Machine-learning estimates, not calculations

Calculations on a film of orthorhombic PtGe₂ (010) on cubic KCl (100) with ML-predicted r2SCAN+rVV10 (remark: this method failed a lab check: work of separation) yield a work of separation of 0.3 J m⁻². With ML-predicted r2SCAN+rVV10, we obtain for a film of orthorhombic antiperovskite Ba₃GeO (010) on anti-PbCl2-type Cs₂S (100) a work of separation of 0.6 J m⁻². Calculations on I4/mmm ZrH2(101) on Pm-3m CoAl(110) with ML-predicted r2SCAN+rVV10 yield a work of separation of 2.7 J m⁻². Calculations on the interface between Pd (111) and ZrC (001) with ML-predicted r2SCAN+rVV10 (remark: this method has passed no lab check, and failed one on pairs that react) yield a work of separation of 3.2 J m⁻². Calculations on a film of fcc Pd (110) on tetragonal TlInSe₂ (211) with ML-predicted r2SCAN+rVV10 (remark: this method failed a lab check: work of separation) yield a work of separation of 2 J m⁻². Calculations on a film of trigonal SrZn₂P₂ (0001) on rhombohedral MgPSe₃ (0001) with ML-predicted r2SCAN+rVV10 yield a work of separation of 0.3 J m⁻². With ML-predicted r2SCAN+rVV10, we obtain for Pmmn Cu3Sn(001) on Im-3m W(100) a work of separation of 3.7 J m⁻². With ML-predicted r2SCAN+rVV10, we obtain for P63/mmc Cr2AlC(0001) on P-3m1 Co2AlSi2(0001) a work of separation of 4.7 J m⁻². With ML-predicted r2SCAN+rVV10, we obtain for Cmcm HfGe2(010) on Pnma Ir2Si(001) a work of separation of 3.6 J m⁻². With ML-predicted r2SCAN+rVV10, we obtain for a film of orthorhombic ZrSi (001) on rhombohedral InSe (0001) (remark: this method failed a lab check: work of separation) a work of separation of 0.8 J m⁻². With ML-predicted r2SCAN+rVV10, we obtain for Cmcm LaRh(010) on R-3m Ba2NF(10-14) (remark: this method failed a lab check: work of separation) a work of separation of 1.3 J m⁻². Calculations on the interface between Pt (001) and MoSi₂ (110) with ML-predicted r2SCAN+rVV10 (remark: this method has passed no lab check, and failed one on pairs that react) yield a work of separation of 4.7 J m⁻². Calculations on a film of cubic VN (100) on tetragonal RbN₃ (112) with ML-predicted r2SCAN+rVV10 (remark: this method failed a lab check: work of separation) yield a work of separation of 0.6 J m⁻². Calculations on P63/mmc Ti2GaC(0001) on R3m NiS(02-21) with ML-predicted r2SCAN+rVV10 yield a work of separation of 4.5 J m⁻². Calculations on a film of cubic GaAs (100) on α-NdB₃O₆ (101̄) with ML-predicted r2SCAN+rVV10 yield a work of separation of 0.5 J m⁻². Calculations on a film of tetragonal FePt (001) on γ-Bi₂MoO₆ (100) with ML-predicted r2SCAN+rVV10 (remark: this method failed a lab check: work of separation) yield a work of separation of 2 J m⁻². With ML-predicted r2SCAN+rVV10, we obtain for a film of orthorhombic SrSn (010) on rhombohedral RbSmSe₂ (0001) (remark: this method failed a lab check: work of separation) a work of separation of 0.3 J m⁻². Calculations on a film of ferroelectric orthorhombic ZrO₂ (100) on rhombohedral SbI₃ (101̄1) with ML-predicted r2SCAN+rVV10 yield a work of separation of 0.5 J m⁻². Calculations on a film of MoSi2-type OsAl₂ (001) on tetragonal BPO₄ (100) with ML-predicted r2SCAN+rVV10 yield a work of separation of 1 J m⁻². Calculations on Fm-3m Pd(100) on Fd-3m LaRu2(111) with ML-predicted r2SCAN+rVV10 yield a work of separation of 3.6 J m⁻². Calculations on a film of δ-NbN (100) on cubic HfRu (100) with ML-predicted r2SCAN+rVV10 yield a work of separation of 5.1 J m⁻². Calculations on a film of rhombohedral ZnSnF₆ (011̄2) on 4H SiC (112̄0) with ML-predicted r2SCAN+rVV10 yield a work of separation of 2.8 J m⁻². With ML-predicted r2SCAN+rVV10, we obtain for Pmmn CuTe(001) on Pnma TiB(101) a work of separation of 2.4 J m⁻². With ML-predicted r2SCAN+rVV10, we obtain for a film of hexagonal Tb (0001) on bcc Li (110) a work of separation of 1.5 J m⁻². Calculations on Fddd RuAl2(111) on Ia-3 Pr2O3(110) with ML-predicted r2SCAN+rVV10 yield a work of separation of 1.7 J m⁻². Calculations on P21/m MoTe2(001) on P-3m1 HfS2(0001) with ML-predicted r2SCAN+rVV10 (remark: this method failed a lab check: work of separation) yield a work of separation of 0.3 J m⁻². Calculations on the interface between Ga (010) and PbF₂ (111) with ML-predicted r2SCAN+rVV10 (remark: this method failed a lab check: a work of adhesion's change between two substrates) yield a work of separation of 0.8 J m⁻². With ML-predicted r2SCAN+rVV10, we obtain for a film of orthorhombic ZrTe₅ (010) on hexagonal LaCu₂ (101̄1) a work of separation of 1.5 J m⁻². Calculations on Cmcm ZrSi2(021) on Im-3m Li(110) with ML-predicted r2SCAN+rVV10 yield a work of separation of 1.9 J m⁻². With ML-predicted r2SCAN+rVV10, we obtain for a film of α-V₂C (110) on hexagonal Hf (101̄0) a work of separation of 4.7 J m⁻². Calculations on a film of ferroelectric orthorhombic ZrO₂ (100) on β-TeO₃ (011̄2) with ML-predicted r2SCAN+rVV10 yield a work of separation of 2.7 J m⁻². With ML-predicted r2SCAN+rVV10, we obtain for a film of B2 YAg (110) on orthorhombic Sc₂S₃ (001) (remark: this method failed a lab check: work of separation) a work of separation of 1.9 J m⁻².